Estimates, from a fitted model

For each compound: ML-estimated lowest direct gap [eV]; ML-estimated Hill shear modulus [gigapascals]; ML-estimated enthalpy of formation [eV/atom]; ML-estimated characteristic Debye temperature [K]
Sn<sub>2</sub>SbS<sub>1.31</sub>Se<sub>0.69</sub>Br<sub>3</sub>: 1.86, 11, -0.58, 158
Sr<sub>2</sub>La<sub>2</sub>Ag<sub>2</sub>Sb<sub>2</sub>Se<sub>9</sub>: 1.59, 23, -1.29, 211
Sr<sub>3</sub>Bi<sub>2</sub>Te<sub>2</sub>Se<sub>4</sub>: 1.23, 22, -1.28, 196
Cu<sub>4</sub>SiSe<sub>4</sub>: 1.58, 26, -0.35, 250
Cu<sub>3</sub>BiSe<sub>3</sub>: 0.82, 14, -0.25, 169
RhAl<sub>3</sub>P<sub>3</sub>: 1.46, 56, -0.77, 462
TiMn<sub>5</sub>O<sub>8</sub>: 2.35, 54, -2.33, 490
LaMoN<sub>3</sub>: 1.91, 74, -1.05, 432